Estimates for ideal, clean interfaces

surrogate r2SCAN+rVV10 gives CaGeN₂(110) covered by ZnGa₂S₄(100) a work of interfacial separation of 0.5 J/m².